* GeRuO4 [P21/m]: ML-r²SCAN hole effective mass mp* 2.78 m0
* Fe(110) coating on NaF(001) (rock salt type): ML-r²SCAN+rVV10 (remark: this method failed a lab check) W_sep 0.43 J m⁻²
* a-Si0.32As0.11Se0.57: ML-r²SCAN+D3 (remark: a learned potential made the glass) estimated band gap Eg excluding band-tail states 2.20 eV
* Au(001) coating on MgTiO3(0001) (ilmenite type): ML-r²SCAN+rVV10 with HSE06 band edges n-type SBH 3.06 eV